# Properties predicted by machine learning for materials that may not exist

TiAl(101) on ZrO2-ended BaZrO3(001) (cubic perovskite structure)
functional: ML-r2SCAN+rVV10
remark: this method failed a lab check
interface separation energy: 1.43 J/m2

Fe (110) in contact with ζ-Fe2N-structured W₂C (111)
functional: ML-r2SCAN+rVV10
remark: this method failed a lab check
interface separation energy: 4.03 J/m2

Pt (001) in contact with Fe2P-structured Pd₂Si (0001)
functional: ML-r2SCAN+rVV10
remark: this method failed a lab check
interface separation energy: 3.79 J/m2

Ta (110) in contact with rock salt-structured TiN (001)
functional: ML-r2SCAN+rVV10
remark: this method failed a lab check
interface separation energy: 2.97 J/m2

Ca(111) on LaAlO3(11−20) (rhombohedral perovskite structure)
functional: ML-r2SCAN+rVV10
remark: this method failed a lab check
interface separation energy: 1.29 J/m2

In (101) in contact with WC-terminated ζ-Fe2N-structured W₂C (110)
functional: ML-r2SCAN+rVV10
remark: this method failed a lab check
interface separation energy: 2.44 J/m2

Tl (0001) in contact with V-terminated A15-structured V₃Si (001)
functional: ML-r2SCAN+rVV10
remark: this method failed a lab check
interface separation energy: 1.88 J/m2

Cr(110) on Ni2Si(210) (Co2Si structure)
functional: ML-r2SCAN+rVV10
remark: this method failed a lab check
interface separation energy: 4.24 J/m2